Machine-learning estimates for materials that may not exist (not first-principles results)

When Na4VO4F (Cc) is calculated with ML-DD-r2SCANH, the estimated band gap is 7.63 eV.